Output of a DFT surrogate:

[ML-r²SCAN] YGe₃In₃ (space group R-3): bulk resistivity at room temperature = 76 micro-ohm cm
[ML-r2SCAN+rVV10] a-As₂₂Ga₂₈Se₅₀ (remark: a learned potential made the glass): formation energy per atom (E_form) = -0.38 eV per atom
[ML-HSE] Be₂TeSe (space group P4/nmm): predicted band gap = 2.40 eV
[ML-r²SCAN] amorphous HfO₂ with a Cd₃Tl metal gate (remark: a learned potential made the glass; this method failed a lab check): effective work function = 3.84 eV
[ML-r²SCAN] YNiIn2 (space group Cmcm): mean linear CTE at room temperature = 13.5 ppm/°C
[ML-r2SCAN+rVV10] Ag(111) on NaTaO3(010) (orthorhombic perovskite structure) (remark: this method failed a lab check): ideal work of separation = 0.52 J/m²
[ML-r²SCAN] (001)-oriented CuRaO₃ surface (space group Cmcm): CH₃ adsorption energy (r2SCAN) = -0.14 eV
[ML-r²SCAN] Zn₈AuPd₃ (space group C2/m): unscreened plasma frequency = 6.95 eV
[ML-HSE06, on the structure from r2SCAN+U] MnBr₂·4H₂O (space group P2₁/c): ε_∞ = 2.64
[ML-r2SCAN+rVV10] V₂HfS₅O₂ (space group C2/m): directionally averaged lattice thermal conductivity κ_l at room temperature for a monoisotopic composition (Peierls–Boltzmann equation, r2SCAN) = 7.6 W/(m·K)
[ML-r2SCAN+rVV10] monolayer h-BN supported on ZrTe₂: work of adhesion W_adh for rigid separation = 0.25 J/m²
[ML-r²SCAN] AlZnIrZr (space group F-43m): m_e* = 0.91 m_0
[ML-r²SCAN] a-Fe₅₄B₃₄Si₁₂ (remark: a learned potential made the glass): density (d) = 6.52 g/cm3
[ML-r²SCAN] Pb in Pt at 650 K: grain boundary segregation free energy = -0.57 eV
[ML-r²SCAN] In₂Ra₃O₆ (space group P-1): mean linear CTE at room temperature = 12.1 ppm/°C
[ML-r2SCAN+rVV10] PN9Se (space group P21/c), (10-1) surface: E_surf = 0.14 J/m²
[ML-r²SCAN] (010)-oriented BaNa₃TiP₃O₁₂ surface (space group Imma): E_ads(F) from r2SCAN = 0.76 eV
[ML-r2SCAN+rVV10 with HSE06 band edges] monolayer SnSe supported on Al (110) (remark: this method failed a lab check): electron barrier height = 0.58 eV
[ML-r²SCAN] amorphous HfO₂ with an AlOs metal gate (remark: a learned potential made the glass): work of adhesion W_ad for rigid separation = 2.61 J/m²
[ML-r2SCAN+U] (01-1)-oriented BaMgCuAs₂O₈ surface (space group P-1): ionization potential = 6.79 eV
[ML-r²SCAN] (411)-oriented OsRu₃P₄ surface (space group Im-3m): E_surf = 1.32 J/m²
[ML-HSE] Ir₂NiTlBr₄F₄ (space group Pm): predicted band gap = 0.46 eV
[ML-r²SCAN] VTi₃N₄ (space group Cmmm): bulk resistivity at room temperature = 40.2 micro-ohm cm
[ML-r²SCAN] Hf₃Cr₄In₂Ge₄Mo₂C₆ (space group P4/mmm): bulk resistivity at room temperature = 52 micro-ohm cm
[ML-r2SCAN with HSE06 band edges] Si (space group Cmcm), substitutional Al dopant, defect formation energy minimized over growth conditions (remark: further charges may be stable): formation energy with the Fermi level at midgap = 0.63 eV
[ML-r2SCAN+rVV10] amorphous Zr30Si22Se48 (remark: a learned potential made the glass): Young's modulus = 52.2 GPa
[ML-r²SCAN] In₇Ni₅Ca (space group Imm2): rigidity modulus = 48.5 GPa
[ML-HSE] Zn3Al2SeS5 (space group R3), (10-11) surface, from the bulk band edges: ionization potential = 7.15 eV
[ML-r²SCAN] CaEuAuBi (space group F-43m) (remark: without LO-TO splitting): maximum zone-center phonon frequency (no LO-TO splitting) = 140 1/cm
[ML-r2SCAN+rVV10 with HSE06 band edges] Ca₅BaTe₆ (space group C2/m), H interstitial, defect formation energy minimized over growth conditions (remark: further charges may be stable): formation energy with the Fermi level at midgap = 2.01 eV
[ML-r²SCAN] amorphous SiO₂/HfO₂ with a mixed-oxide dipole layer (75% Sn, 25% Ge) (remark: a learned potential made the glass; this method failed a lab check; the HfO2 is largely crystalline): Vth change = -0.036 V
[ML-r²SCAN] TiZnMg₂O₆ (space group R3), T = 300 K: phonon thermal conductivity of the isotopically pure crystal = 5.6 W/(m·K)